# Surrogate-model predictions for known or invented materials

compound, symmetry, theory, density-of-states mass of conduction electrons [m_e]
Ba₄Sc₂VOsO₁₂, P1̄, ML-r²SCAN, 2.3
YTaRh₂Sb₂, Pmn2₁, ML-r²SCAN, 1.7
C₁₆H₁₆Mg₂O₃S, P1̄, ML-r2SCAN+rVV10, 6
Cs₃Na₂ReO₆, C2/m, ML-r²SCAN, 1.9
Tl₂HgCl₃F, Immm, ML-r2SCAN+U+rVV10, 1.1
Rb₂GeBr₄, Fdd2, ML-r2SCAN+rVV10, 2.2
Tl₂MoClF₅, I4mm, ML-r²SCAN, 11
YInAl₂S₆, C2/c, ML-r²SCAN, 0.7
K₂CuAlBi₂, Ibam, ML-r2SCAN+rVV10, 0.5
La₃EuO₄F₄, Pmm2, ML-r²SCAN, 13
AlSi₅B₂₃, C2, ML-r²SCAN, 1.0
K4HBr3, Pban, ML-r²SCAN, 0.7
CaC₅H₂O₄N₂·H₂O, P2₁/c, ML-r²SCAN, 6
LiTlCdTe₂, C2/m, ML-r2SCAN+rVV10, 0.7
P12H10BrNO, P-1, ML-r2SCAN+rVV10, 3
Hf₆P₂W₅O₂₇, P1̄, ML-r2SCAN+U, 6
FeAlSO₆, P4₂nm, ML-r²SCAN, 12
TlMgKBr₆, P312, ML-r2SCAN+rVV10, 0.8
Ba4Gd3Ag3PbSe3S8, P-1, ML-r2SCAN+rVV10, 1.5
Sc₂TeI₄, C2/m, ML-r2SCAN+rVV10, 2.4
Cs₂WTeSe, Imm2, ML-r2SCAN+rVV10, 2.2
C₁₈H₁₈N₄NiO₆, P1̄, ML-r2SCAN+rVV10, 6
RaAg₂SnF₈, P2/m, ML-r²SCAN, 0.5
Na5PuO6, P-62c, ML-r2SCAN+U+rVV10, 12
Ba₂Sr₂P₂PdO₈, P2₁/m, ML-r²SCAN, 6
RaCoRuO₆, C2, ML-r2SCAN+U, 7
Sr₂AlCrO₆, R3̄m, ML-r²SCAN, 5
Rb₃PdIn₃O₈, R3̄m, ML-r²SCAN, 1.6
Li₈Ca₆P₆O₂₇, Amm2, ML-r²SCAN, 2.5
Y₈H₈CuF₆P₄As, P1̄, ML-r2SCAN+rVV10, 1.6
CsAgBrCl, Pbca, ML-r2SCAN+rVV10, 0.4
cesium hexachlorotechnetate(IV) (Cs₂TcCl₆), Fm3̄m, ML-r2SCAN+rVV10, 4